Estimates for ideal, clean interfaces

Fm-3m Cu(100) on top of Pnma Ca2Ge(011) / ML-predicted r2SCAN+rVV10 (remark: this method failed a lab check: work of separation) / interfacial work of separation 1.8 J/m2
Fd-3m YNi2(111) on top of F-43m ScNiBi(110) / ML-predicted r2SCAN+rVV10 (remark: this method failed a lab check: work of separation) / interfacial work of separation 2.57 J/m2
Pm-3m FeNi3(110) on top of Pm-3n V3Ge(110) / ML-predicted r2SCAN+rVV10 / interfacial work of separation 5.33 J/m2
4H SiC(10-10) on top of P-3m1 MgBe2N2(0001) / ML-predicted r2SCAN+rVV10 / interfacial work of separation 2.75 J/m2
Pm-3m CoAl(100) on top of I41/amd ThCl4(101) / ML-predicted r2SCAN+rVV10 (remark: this method failed a lab check: work of separation) / interfacial work of separation 1.56 J/m2
P6/mmm TaB2(10-12) on top of Im-3m Li(110) / ML-predicted r2SCAN+rVV10 / interfacial work of separation 2.58 J/m2
Pbcn W2C(111) on top of Im-3m Li(100) / ML-predicted r2SCAN+rVV10 / interfacial work of separation 2.69 J/m2
Pm-3m FeNi3(100) on top of C2/m NbTe2(10-1) / ML-predicted r2SCAN+rVV10 / interfacial work of separation 2.11 J/m2
P4/mmm MnIr(101) on top of F-43m AgI(100) / ML-predicted r2SCAN+rVV10 (remark: this method failed a lab check: work of separation) / interfacial work of separation 1.24 J/m2
P63/mmc Ru(10-11) on top of Pm-3m ZrIr3(111) / ML-predicted r2SCAN+rVV10 / interfacial work of separation 5.7 J/m2
C2/m Ta2Te3(20-1) on top of P63mc BeO(10-10) / ML-predicted r2SCAN+rVV10 (remark: this method failed a lab check: work of separation) / interfacial work of separation 0.31 J/m2
Fm-3m Rb2PtCl6(100) on top of C2/c BiVO4(010) / ML-predicted r2SCAN+rVV10 / interfacial work of separation 0.24 J/m2
Pnma PtGe(011) on top of Fm-3m K2PtCl6(111) / ML-predicted r2SCAN+rVV10 (remark: this method failed a lab check: work of separation) / interfacial work of separation 0.53 J/m2
Fd-3m MgCu2(111) on top of R-3m Ca2PI(0001) / ML-predicted r2SCAN+rVV10 (remark: this method failed a lab check: work of separation) / interfacial work of separation 0.39 J/m2
Pnnm NiSb2(110) on P-31m BaSb2O6(10-11) / ML-predicted r2SCAN+rVV10 (remark: this method failed a lab check: work of separation) / interfacial work of separation 0.88 J/m2
Fm-3m HoS(100) on top of P4/mbm V3B2(201) / ML-predicted r2SCAN+rVV10 / interfacial work of separation 2.26 J/m2
Fm-3m LaH2(111) on I41/amd ScVO4(100) / ML-predicted r2SCAN+rVV10 (remark: this method failed a lab check: work of separation) / interfacial work of separation 1.77 J/m2
Pm-3m PbTiO3(100) on top of P4/nmm LaCuOSe(102) / ML-predicted r2SCAN+rVV10 / interfacial work of separation 1.48 J/m2
F-43m ZnSe(110) on top of I4/mcm BaTe2(112) / ML-predicted r2SCAN+rVV10 / interfacial work of separation 0.5 J/m2
Pmmn Ag3Sn(001) on R-3m MoB2(10-11) / ML-predicted r2SCAN+rVV10 / interfacial work of separation 2.69 J/m2
R-3m PdCoO2(0001) on top of Fm-3m SnTe(111) / ML-predicted r2SCAN+rVV10 (remark: this method failed a lab check: work of separation) / interfacial work of separation 2.76 J/m2
Pm-3m ScPd3(100) on P63/mmc CrSb(10-10) / ML-predicted r2SCAN+rVV10 / interfacial work of separation 2.33 J/m2
P63/mmc AuSn(10-11) on Pm-3m YZn(110) / ML-predicted r2SCAN+rVV10 / interfacial work of separation 2.49 J/m2
P4/mmm TiAl(101) on top of P-31c Ti6O(0001) / ML-predicted r2SCAN+rVV10 / interfacial work of separation 4.43 J/m2
R-3c NdAlO3(11-20) on top of Fddd Sc2Se3(001) / ML-predicted r2SCAN+rVV10 / interfacial work of separation 1.13 J/m2
Fm-3m Al(100) on top of Fm-3m Cs2PbCl6(100) / ML-predicted r2SCAN+rVV10 (remark: this method failed a lab check: work of separation) / interfacial work of separation 0.29 J/m2
P4/nmm ThOTe(001) on top of P63/mmc BN(0001) / ML-predicted r2SCAN+rVV10 / interfacial work of separation 0.29 J/m2
Cmcm HfGe2(010) on top of Ibam V6Si5(010) / ML-predicted r2SCAN+rVV10 / interfacial work of separation 3.22 J/m2
W(110) bonded to pseudobrookite-type Ta3N5(110) / ML-predicted r2SCAN+rVV10 (remark: this method failed its lab check) / interfacial work of separation 2.79 J/m2
Fd-3m TiW(110) [bcc (110)] on top of I41/a AgTcO4(001) / ML-predicted r2SCAN+rVV10 (remark: this method failed a lab check: work of separation) / interfacial work of separation 4.03 J/m2
Pbcn Rh2O3(001) on top of F-43m InP(110) / ML-predicted r2SCAN+rVV10 / interfacial work of separation 1.99 J/m2
Pm-3m YbHg(111) on top of Fm-3m TiN(100) / ML-predicted r2SCAN+rVV10 / interfacial work of separation 1.45 J/m2